Machine-learning estimates for known or invented materials:

[ML-r2SCAN] MgIrZn2 [Fm-3m]: formation energy per atom including spin-orbit coupling = -0.27 eV per atom
[ML-r2SCAN] strontium magnesium germanide (SrMgGe₂) [No. 62]: formation energy per atom including spin-orbit coupling = -0.51 eV per atom
[ML-r2SCAN+rVV10] Mg3BiAs [P3m1]: formation energy per atom including spin-orbit coupling = -0.46 eV per atom
[ML-r2SCAN] strontium molybdenum nitride (Sr₃MoN₄) [No. 15]: formation energy per atom including spin-orbit coupling = -1.12 eV per atom
[ML-r2SCAN+rVV10] Sn2Se7 [C2/m]: formation energy per atom including spin-orbit coupling = -0.19 eV per atom
[ML-r2SCAN+rVV10] BrSbSe [No. 62]: formation energy per atom including spin-orbit coupling = -0.49 eV per atom
[ML-r2SCAN] BiGa₂La₁₆Mn₂Sc [No. 12]: formation energy per atom including spin-orbit coupling = -0.19 eV per atom
[ML-r2SCAN] intermetallic MgCdAg₈Bi₂ [No. 123]: formation energy per atom including spin-orbit coupling = 0.03 eV per atom
[ML-r2SCAN+rVV10] sodium chromium indium telluride (Na₃CrIn₂Te₆) [No. 12]: formation energy per atom including spin-orbit coupling = -0.71 eV per atom
[ML-r2SCAN+U] rubidium chromium fluoride (Rb₂CrF₅) [No. 123]: formation energy per atom including spin-orbit coupling = -3.09 eV per atom
[ML-r2SCAN+rVV10] Br₆ISTa₃ [No. 156]: formation energy per atom including spin-orbit coupling = -1.02 eV per atom
[ML-r2SCAN+rVV10] KPuH2Br8 [P-1]: formation energy per atom including spin-orbit coupling = -1.04 eV per atom